Machine-learning estimates, not calculations

Q: What does ML-predicted r2SCAN+rVV10 give for the SrO-terminated strontium titanate (001) (cubic perovskite structure)–cobalt aluminide (110) interface (remark: this method failed a lab check: a work of adhesion's change between two substrates)?
A: The interface separation energy is 0.84 J/m^2.

Task: estimate the ML-predicted r2SCAN+rVV10 result for I41md niobium phosphide (001)/F-43m indium phosphide (110) (remark: this method failed a lab check: work of separation).
Answer: work of separation per unit area 2.78 J/m^2